compound; space group; functional; elastic stiffness C44 [GPa]
GeSn4; P21/c; ML-r²SCAN; 27.3